Formula; Space group; Method; Phonon contribution to the Helmholtz free energy (T = 50 K) [meV/atom]
trigonal MnSnTiO6; P-31c; ML-r2SCAN+U; 75.4
triclinic BaAu2GeSeS3; P1; ML-r2SCAN+rVV10; 29.0
CuMgF4; C2/c; ML-r2SCAN; 55.7
monoclinic KScAs2O7; C2; ML-r2SCAN; 71.6
Ho2TeO6; I41/acd; ML-r2SCAN; 67.1
hexagonal AgBaP; P63/mmc; ML-r2SCAN+rVV10; 23.3
monoclinic Sc4Ga2O9; P21/c; ML-r2SCAN; 69.3
LaSeC2; Cc; ML-r2SCAN; 70.1
tetragonal Cd3BeS4; I-42m; ML-r2SCAN; 40.5
monoclinic La2CoPtO6; P21/c; ML-r2SCAN+U; 56.6
tetragonal CsNa2PS4; I-42m; ML-r2SCAN+rVV10; 38.0
La6Gd16AlRh2O37; C2/m; ML-r2SCAN; 54.1
triclinic MgMnGe2O6; P-1; ML-r2SCAN+U; 73.1
orthorhombic Ho2Cu2O5; Pna21; ML-r2SCAN; 57.5
A-site-ordered perovskite BiCu3Fe4O12; -; ML-r2SCAN+U; 64.5
Ca3N3Al; P-6m2; ML-r2SCAN; 61.6
Tl3AsS3; P213; ML-r2SCAN+rVV10; 20.8
La2AgAl6Si4; R-3m; ML-r2SCAN; 41.8
cubic NiCaIrH6; F-43m; ML-r2SCAN; 155.4
orthorhombic Cs3Li3AsPO16; Pnnn; ML-r2SCAN; 76.6
YSH; Pnma; ML-r2SCAN; 87.8
tetragonal Rb4ZrTe4; P42/nmc; ML-r2SCAN+rVV10; 12.3
triclinic KBa2YCo2O7; P-1; ML-r2SCAN+U; 49.9
LaKO2; Immm; ML-r2SCAN; 39.8
hexagonal Mg6CoN5; P63/mcm; ML-r2SCAN; 71.0
orthorhombic Cu2CdSnSe2S2; Fmm2; ML-r2SCAN; 28.3
orthorhombic MgCoFeO4; Imma; ML-r2SCAN; 75.3
hexagonal SrNi5; P6/mmm; ML-r2SCAN; 31.3
RbPdO4; I41/a; ML-r2SCAN; 59.7
tetragonal Hf5W3O19; I-4m2; ML-r2SCAN; 70.5
trigonal MgPdTeO6; P-31c; ML-r2SCAN; 77.1
trigonal NiZn4O5; P3m1; ML-r2SCAN; 59.5